Machine-learning estimates, not calculations

| crystal | functional | remark | interfacial work of separation [J/m^2] |
|---|---|---|---|
| Pm3̄m ZrRh₃(110)/R3̄ CaSnO₃(101̄4) | ML-estimated r2SCAN+rVV10 | this method failed a lab check: work of separation | 2.4 |
| I4/mcm TlInTe₂(110)/I4̄2d AgInS₂(110) | ML-estimated r2SCAN+rVV10 | - | 0.9 |
| Fd3̄m Pd₁₃Te₃(111)/P3̄c1 Mg₄Nb₂O₉(0001) | ML-estimated r2SCAN+rVV10 | this method failed a lab check: work of separation | 1.2 |
| Pm3̄m TiTc(100)/Pm3̄m CoAl(110) | ML-estimated r2SCAN+rVV10 | - | 4.2 |
| Fm-3m Rb2S(110) on F-43m AlAs(110) | ML-estimated r2SCAN+rVV10 | - | 0.9 |
| Pnma NdScO₃(100)/Fd3̄m MgAl₂O₄(110) | ML-estimated r2SCAN+rVV10 | - | 2.8 |
| Fd-3m YIr2(111) on Pm-3m CoGa(111) | ML-estimated r2SCAN+rVV10 | - | 3.6 |
| R3̄ ZnTiO₃(101̄4)/Pnma Sr₃GeO(100) | ML-estimated r2SCAN+rVV10 | - | 1.4 |